# Output of a DFT surrogate for known or invented materials (not calculations)

ML-DFT (r2SCAN) run on N dissolved in Co (hcp) at 500 K finished: free energy of segregation to grain boundaries = -0.55 eV
ML-DFT (r2SCAN) run on La in the Ag matrix (T = 800 K) finished: free energy of segregation to grain boundaries = -0.89 eV
ML-DFT (r2SCAN) run on B in hcp Co at 400 K finished: free energy of segregation to grain boundaries = -1.31 eV
ML-DFT (r2SCAN) run on Nb in Pt at 800 K finished: free energy of segregation to grain boundaries = -0.05 eV
ML-DFT (r2SCAN) run on B in the Ni matrix (T = 600 K) finished: free energy of segregation to grain boundaries = -1.62 eV
ML-DFT (r2SCAN) run on Ni in the Mo matrix (T = 400 K) finished: free energy of segregation to grain boundaries = -1.24 eV
ML-DFT (r2SCAN) run on La in the Mo matrix (T = 600 K) finished: free energy of segregation to grain boundaries = -2.16 eV
ML-DFT (r2SCAN) run on Ir in the Pd matrix (T = 550 K) finished: free energy of segregation to grain boundaries = -0.14 eV
ML-DFT (r2SCAN) run on Co in the Mo matrix (T = 600 K) finished: free energy of segregation to grain boundaries = -1.05 eV
ML-DFT (r2SCAN) run on Sn in the Rh matrix (T = 500 K) finished: free energy of segregation to grain boundaries = -0.55 eV
ML-DFT (r2SCAN) run on B in the Ta matrix (T = 500 K) finished: free energy of segregation to grain boundaries = -2.65 eV
ML-DFT (r2SCAN) run on Mg in the W matrix (T = 450 K) finished: free energy of segregation to grain boundaries = -0.82 eV
ML-DFT (r2SCAN) run on La in the Ta matrix (T = 750 K) finished: free energy of segregation to grain boundaries = -1.32 eV
ML-DFT (r2SCAN) run on Sn in the Cu matrix (T = 400 K) finished: free energy of segregation to grain boundaries = -0.63 eV
ML-DFT (r2SCAN) run on Sb in Ni at 400 K finished: free energy of segregation to grain boundaries = -0.76 eV
ML-DFT (r2SCAN) run on Ti dissolved in Co (hcp) at 550 K finished: free energy of segregation to grain boundaries = -0.32 eV